These notes report only estimates from a machine-learned model of what the named methods would give, not calculations or measurements. Some random noise has been added.

At the ML-estimated HSE06 hybrid DFT level, the complex binding energy (positive = bound) for neutral defects for the Wᵢ-Auᵢ complex in cubic yttria is 3.9 eV.
For the Eb (> 0 is attractive) for neutral pair from neutral constituents for a vacancy of Ti next to Y on Ti's site in tetragonal SrTiO3 (I4/mcm), the ML-estimated HSE06 hybrid DFT value is about -2.1 eV.
Estimated binding energy of the complex (positive = bound) for neutral defects for a bromine-for-sulfur substitution paired with a tungsten-for-zinc substitution in zinc-blende ZnS (F-43m) (ML-estimated HSE06 hybrid DFT): 0.2 eV.
The short answer is that the ML-estimated HSE06 hybrid DFT binding energy (positive if they attract) (between neutral defects) for La at the Ge position complexed with the Mo interstitial in quartz-type germania is 6.0 eV.
For the E<sub>b</sub> for neutral pair from neutral constituents (isolated defects minus complex) of an interstitial Cr atom adjacent to a Te vacancy (Cr<sub>i</sub>–V<sub>Te</sub>) in zinc blende cadmium telluride (F-43m, No. 216), ML-estimated HSE06 hybrid DFT yields 0.7 eV.
The ML-estimated HSE06 hybrid DFT functional places the binding energy for neutral defects (energy cost of separating the pair) for a pair made of a Se substitutional on O and a Zr interstitial in monoclinic Ga$_2$O$_3$ at -1.30 eV.
ML-estimated HSE06 hybrid DFT predicts the binding energy E_b (positive if bound) for neutral pair from neutral constituents for a nearest-neighbor Sb(O)–B(i) pair in monoclinic Ga2O3 to be about 0.3 eV.
Entry for the complex formed by Ba replacing Zr and Mn replacing Zr in baddeleyite (zirconium oxide): ML-estimated HSE06 hybrid DFT pair binding energy for neutral pair from neutral constituents (positive = bound) = about 1.8 eV.
For F on Sb's site next to Se on Sb's site in zinc-blende GaSb (F-43m), ML-estimated HSE06 hybrid DFT gives the binding energy (positive if they attract) (between neutral defects) as 0.3 eV.
What does ML-estimated HSE06 hybrid DFT give for the E_b (energy cost of separating the pair) for neutral defects of Ba on W's site next to Bi on S's site in 2H-WS2 (P63/mmc)? 0.74 eV.
We consider a vacancy of Ge next to Pd on Ge's site in rutile GeO2 (P42/mnm), for which the ML-estimated HSE06 hybrid DFT pairing energy for neutral defects (energy released on pairing) is 0.8 eV.
Q: What is the ML-estimated HSE06 hybrid DFT complex binding energy (positive = bound) for neutral pair from neutral constituents for a pair made of the C interstitial and the Cu interstitial in wurtzite BeO? A: 5.1 eV.
The binding energy (positive if they attract) (between neutral defects) that ML-estimated HSE06 hybrid DFT assigns to the Liᵢ-Mo_Ga associate in zinc-blende GaP is about 0.59 eV.
The ML-estimated HSE06 hybrid DFT number for the complex binding energy for neutral pair from neutral constituents (> 0 is attractive) of Nb on Sn's site next to Nb on Sn's site in rutile SnO2 (P42/mnm) is 0.1 eV.
